Au1 Ni1 Sr1 Zn1 (P-6c2, hexagonal) by ML-r²SCAN → mean sound speed 2.0 km/s